# Output of a DFT surrogate for possibly hypothetical materials (not calculations)

Within ML-r2SCAN+U, Mg5Rh2O8 (No. 71) is found to have an E_form of -2.30 eV per atom.
Within ML-HSE06, Rb3Gd(AlO3)2 (No. 164) is found to have an estimated bandgap of 4.23 eV.
Within ML-r2SCAN+rVV10, the (141) surface of Bi2OS2 (Ibam) is found to have an ionization energy of 5.17 eV.
Within ML-HSE06 + spin-orbit coupling, InP0.5625Sb0.4375/In0.8125Al0.1875As on In0.555Ga0.445As(001) (remark: this method failed a lab check) is found to have a barrier height for electrons going from InP0.5625Sb0.4375 to In0.8125Al0.1875As of -0.24 eV.
Within ML-r2SCAN+rVV10, a Cs2O(0001) (R-3m)/WS2(0001) (P6_3/mmc) stack (remark: this method failed a lab check) is found to have a work of interfacial separation of 0.39 J m-2.
Within ML-r2SCAN+rVV10 with HSE06 band edges, Pm(0001) (P6_3/mmc) on top of Li3N(10-10) (P6/mmm) (remark: this method failed a lab check; 4f levels left out) is found to have an n-type SBH of 0.03 eV.
Within ML-r2SCAN+rVV10, the Nd2TeSe2 (011) surface (No. 71) (remark: 4f levels left out) is found to have an ionization energy of 5.76 eV.
Within ML-r2SCAN, TaNb2O6 (P42/mnm) is found to have a plasma frequency of 2.24 eV.